A machine-learned model estimated all of the following values to approximate the stated functional; they are not calculations or measurements. Some random noise has been added.

[ML-r²SCAN] The segregation energy (energy change on moving the dopant from inside the semiconductor to its most stable interface site) for the Sc<sub>3</sub>Si<sub>5</sub>/Ge(001) interface with a single Be atom replacing Ge (remark: an idealized interface) is -1.4 eV.
In ML-r²SCAN, the segregation energy per atom (most stable interface position minus a position inside the semiconductor) associated with Mg on a host lattice site at the buried interface of Y-covered SiGe(001) (remark: an idealized interface) is -1.94 eV.
What does ML-r²SCAN give for the best-site segregation energy of Ti<sub>2</sub>In<sub>5</sub> on Si(001) with the Se-on-Si substitution at the interface (remark: an idealized interface)? about -2.2 eV.
The interface segregation energy (referenced to the dopant inside the semiconductor, negative if the best interface site attracts it) for the Al<sub>0.8</sub>Y<sub>0.2</sub>O<sub>1.5</sub>/Ge(001) interface with a substitutional Sb atom (remark: an idealized interface; a learned potential made the glass), according to ML-r²SCAN, is -0.1 eV.
System: the Sc<sub>5</sub>Pb<sub>3</sub>/Ge(001) heterointerface hosting interstitial Co (remark: an idealized interface); functional: ML-r²SCAN; dopant segregation energy (best interface site relative to the semiconductor interior, negative if the interface is preferred): -2.2 eV.
For Lu<sub>2</sub>O<sub>3</sub> on Ge(001) with a single Cr interstitial at the interface (remark: an idealized interface; a learned potential made the glass), the bulk-to-interface segregation energy at the ML-r²SCAN level of theory is about -1.0 eV.
Within ML-r²SCAN, the solute segregation energy (energy with the dopant at its preferred interface site less that with it in the semiconductor) for Al at a site normally held by Ge at the interface between Zr<sub>3</sub>Si<sub>2</sub> (U3Si2 type) and Ge(111) (remark: an idealized interface) comes to -1.0 eV.
